Values estimated by a neural network (not calculations)

* Hf2ZrMn(110) surface (Cmcm): ML-RPBE RPBE-calculated hydrogen adsorption energy ΔE_H* -0.86 eV
* NiAl (110) on top of BaO (001) (rock salt structure): ML-r2SCAN+rVV10 with HSE06 band edges ΦBn 0.83 eV
* Si20.6B13.6Al4.7O45.8N15.3 glass: ML-r2SCAN+rVV10 (remark: a learned potential made the glass) elastic modulus (E) 85 GPa
* SrSnSb2 (I4/mcm): ML-DFT-r2SCAN incompressibility 35.9 GPa
* InAsSb (12.5% Sb)/GaAs, pseudomorphic on GaSb(001): ML-HSE06 + spin-orbit coupling (remark: this method failed a lab check) valence band step from GaAs to InAs0.875Sb0.125 -0.17 eV
* Cs3AlP2 (P2_1/c): ML-r2SCAN+rVV10 formation energy -0.66 eV/atom
* BiS2 (P-6m2): ML-r2SCAN+rVV10 average electron effective mass 0.32 m_0
* NbB on GaP(001): ML-DFT-r2SCAN γ_int 1.33 J/m^2
* Fe2MnSn (Cmcm), (Sn_Fe + Fe_Sn) defect complex, charge: 0: ML-DFT-r2SCAN formation energy of a close antisite pair 1.39 eV
* CoRhPt6 (P4/mmm): ML-DFT-r2SCAN incompressibility 255 GPa
* La0.5Y0.5ScO3/BaSnO3 on SrTiO3(001): an ML model of a dielectric-dependent hybrid + spin-orbit coupling (remark: this method failed a lab check) valence band step from BaSnO3 to La0.5Y0.5ScO3 0.75 eV
* Ruddlesden–Popper NaSmTiO4 (P4/nmm): ML-DFT-r2SCAN ion-clamped dielectric constant 4.13
* amorphous Si0.5Ta0.5O1.93N0.21/GaN gate stack: ML-r2SCAN with hybrid band edges (remark: a learned potential made the glass; this method failed a lab check) conduction band offset (Si0.5Ta0.5O1.93N0.21 relative to GaN) 1.71 eV
* Te-Se-As glass (38 at.% Se and 20 at.% As, balance Te): ML-r2SCAN+D3 (remark: a learned potential made the glass) estimated gap without tail states 1.13 eV
* Ca20TaZn7In4 (I4/mcm), (100) surface: ML-DFT-r2SCAN meta-GGA (r2SCAN) adsorption energy for *H -0.91 eV
* FrRb3I4 (Cmmm): ML-DFT-HSE06 estimated band gap 4.78 eV
* Ti3VNi2Sb2(0001) surface (P3m1): ML-BEEF-vdW, on RPBE's structures BEEF-vdW-computed energy of adsorption for OOH 1.84 eV
* WB/CdTe (110) Schottky contact: ML-DFT-r2SCAN γ_int 1.93 J/m^2
* Rb3BaYZrSb4 (P-4): ML-DFT-r2SCAN formation energy -0.86 eV/atom
* RbAg3HfTe4 (P-43m): ML-r2SCAN+rVV10 average electron effective mass 0.74 m_0
* Cs2NaTaTe4 (P42/nnm), Te on Na's site: ML-r2SCAN+rVV10 with HSE06 band edges (remark: further charges may be stable) charge-state transition level (0/+1) referenced to the VBM 0.85 eV
* LiNiP2 (P6_3/mmc), neutral vacancy on the Ni sublattice (VNi), Ni-rich: ML-DFT-r2SCAN formation energy 1.84 eV
* VNi3/Si (100) Schottky contact, with interfacial Ti: ML-r2SCAN with HSE06 band edges (remark: this method failed a lab check) ΦBn 0.52 eV
* NaAg2S2 (I4/mmm): ML-DFT-r2SCAN bulk resistivity at room temperature 37.3 μΩ cm
* KB3Pt7S19 (Cm): ML-r2SCAN+rVV10 incompressibility 38.3 GPa
* Ba3Te2S (Immm): ML-r2SCAN+rVV10 estimated band gap 1.92 eV
* LaZn2Te2 (Cmcm): ML-DFT-HSE06 estimated band gap 0.00 eV
* Tl7CoPd4Te7Se (Cm): ML-DFT-r2SCAN formation energy -0.31 eV/atom
* TiH2/BP (110) Schottky contact: ML-DFT-r2SCAN γ_int 1.26 J/m^2
* PbTiO3/BiGa0.5In0.5O3 on LSAT(001): an ML model of a dielectric-dependent hybrid + spin-orbit coupling (remark: this method failed a lab check) valence band step from BiGa0.5In0.5O3 to PbTiO3 0.30 eV
* Co alloyed with Sr (T = 800 K): ML-DFT-r2SCAN grain boundary segregation free energy -1.98 eV
* AgSeS (Pnma), neutral vacancy on the Ag sublattice (VAg), Ag-rich: ML-r2SCAN+rVV10 formation energy 0.57 eV